At the ML-HSE06 level, substitutional selenium on the oxygen site in As2O5 (P41212) (remark: further charges may be stable) shows a (1+/0) defect level above the top of the valence band of 1.42 eV.
According to ML-r2SCAN, Ag2GaInO4 (C2/m) has a shear elastic modulus of 37.1 GPa.
At the ML-r2SCAN, quasi-harmonic to first order level, V5Ge (Cmmm) shows an αV/3 at 300 K (r2SCAN) of 8.5 ×10⁻⁶ K⁻¹.
At the ML-r2SCAN level, Ni2YbSbO6 (P2) shows an enthalpy of formation of -1.93 eV atom⁻¹.
According to an ML model of a dielectric-dependent hybrid + spin-orbit coupling, the interface of β-(AlxGa1−x)2O3 (x = 0.625) with β-(AlxGa1−x)2O3 (x = 0.75), (010) orientation, at the in-plane lattice constant of β-Al1.5Ga0.5O3 (remark: this method failed a lab check) has a conduction-band offset (second layer minus the first layer) of 0.19 eV.
According to ML-r2SCAN, Sc4Fe5Ag7PdPb4 (I-4m2) has an enthalpy of formation of -0.08 eV atom⁻¹.
According to ML-r2SCAN+rVV10, a Ba3As2O8 (01-15)/rhombohedral MoS2 (0001) junction (remark: this method failed a lab check) has a work of separation of 0.34 J/m^2.
At the ML-r2SCAN+rVV10 with HSE06 band edges level, As2Se3 (010) grown on GeSe (100) shows a valence-band offset (film minus the substrate) of -0.75 eV.
At the ML-r2SCAN, quasi-harmonic to first order level, MgMn2Sb (Fm-3m) shows an αV/3 at 300 K (r2SCAN) of 24.4 ×10⁻⁶ K⁻¹.
According to ML-HSE06 + spin-orbit coupling, the interface of MgS1−xTex (x = 0.4375) with InxAl1−xAs (x = 0.375), (001) orientation, at the in-plane lattice constant of GaAs (remark: this method failed a lab check) has a conduction-band offset (second layer minus the first layer) of -0.16 eV.
At the ML-r2SCAN with HSE06 band edges level, V5Si3 in contact with AlN (000-1) (remark: this method failed a lab check) shows an electron injection barrier of 2.56 eV.
At the ML-r2SCAN level, In solute in Ru at 700 K shows a free energy of solute segregation to grain boundaries of -0.73 eV.
According to ML-r2SCAN, the (211) surface of ScMn3Rh4 (Im-3m) has a surface energy σ of 2.15 J/m^2.
At the ML-HSE06 level, the (0001) LiAcSbH surface (P3m1) (from the bulk band edges) shows a VBM depth below vacuum of 3.52 eV.
According to ML-r2SCAN, PrNi3V2 (P6/mmm) (remark: 4f levels left out) has a predicted band gap Eg of 0.00 eV.
At the ML-r2SCAN level, the (11-20) ScCu3Ru2 surface (P63/mmc) shows a surface energy σ of 1.85 J/m^2.
According to ML-HSE06 + spin-orbit coupling, the interface of In0.3125Al0.6875As0.1875Sb0.8125 with In0.9375Ga0.0625As0.6875P0.3125, (001) orientation, at the in-plane lattice constant of InAs (remark: this method failed a lab check) has a conduction-band offset (second layer minus the first layer) of -1.22 eV.
At the ML-r2SCAN+rVV10 level, La2O3–SiO2–HfO2 glass (27.4 mol% La2O3, 51 mol% SiO2, 21.7 mol% HfO2) (remark: a learned potential made the glass) shows a density ρ of 5.43 g/cm^3.
According to ML-r2SCAN, Mn2V8O (P4/mmm) has a Drude plasma energy ħΩ_p of 3.45 eV.
At the ML-r2SCAN level, Cs2Rb6HfTl6In5 (R-3) shows an ε_elec from r2SCAN of 11.5.
At the ML-HSE06 + spin-orbit coupling level, the interface of Hg0.1875Cd0.8125S0.75Te0.25 with MgSe, (001) orientation, at the in-plane lattice constant of InP (remark: this method failed a lab check) shows a conduction-band offset (second layer minus the first layer) of 1.39 eV.
At the ML-r2SCAN with HSE06's shift level, Se50Ta30Ge12Mo8 glass (remark: a learned potential made the glass; this method failed a lab check) shows a predicted optical band gap (Tauc) of 2.02 eV.
According to ML-r2SCAN+rVV10, Fm-3m Rh(111) on R-3c Ga2O3(0001) (remark: this method failed a lab check) has a work of separation of 1.63 J/m^2.
At the ML-LDA level, Ca3Ga3FeNiPd4 (C2/m) shows a shear elastic modulus of 33.4 GPa.
At the ML-r2SCAN level, the gallium–palladium anti-site defect pair in Y3Pd6Ga2 (Im-3m) (charge: 0) shows a formation energy of a close antisite pair of 1.02 eV.
At the ML-r2SCAN+rVV10 level, amorphous Ga57Zn26In10Sn7 oxide (remark: a learned potential made the glass) shows an energy of formation of -1.87 eV atom⁻¹.
According to ML-r2SCAN, Sc6Zn2ON (Fm-3m) has a shear elastic modulus of 87 GPa.
At the ML-r2SCAN level, Ba2GaTaN4 (Pmn21) (at 300 K) shows an isotopically pure lattice thermal conductivity of 3.3 W/m-K.
At the ML-HSE06 + spin-orbit coupling level, the interface of Zn0.625Mg0.375S0.9375Te0.0625 with AlAs1−xPx (x = 0.8125), (110) orientation, at the in-plane lattice constant of GaAs (remark: this method failed a lab check) shows a valence-band offset (first layer minus the second layer) of -0.72 eV.
According to ML-G0W0 with spin-orbit coupling, Lu3Sb5O12 (I-43m) has a predicted band gap Eg of 4.77 eV.
At the ML-r2SCAN level, K2GaZnSn4 (Cc) (temperature: 300) shows a directionally averaged lattice thermal conductivity κl at 300 K for a monoisotopic composition (Peierls–Boltzmann equation, r2SCAN) of 0.77 W/m-K.
According to ML-r2SCAN, (Cs,Li)Ox-inserted amorphous SiO2/HfO2 (inserted cations: 75% Cs, 25% Li) (remark: a learned potential made the glass; this method failed a lab check; the HfO2 is largely crystalline) has a ΔVT of -2.052 V.